Estimates, from a fitted model

Table. ML-estimated formation enthalpy [eV/atom].
Li2US4 -1.48
ThO₃ -3.19
PoS2 -0.05
U2Ce -0.05
cubic Th₀.₇Sc₀.₃ [Fm3̄m] -0.07
ZnPa2(H4O3)6 [P3] -1.46
KPaSe₃ -1.56
PuBe₂Mg₂O₆ -3.14